A fitted model's guesses for real and hypothetical materials

With ML-DFT-r2SCAN, we obtain for LiTaN2 (R-3m) an electronic permittivity by r2SCAN of 9.
With ML-DFT-r2SCAN, we obtain for TaMn22V35Co4 (Cmmm) an estimated band gap of 0.0 eV.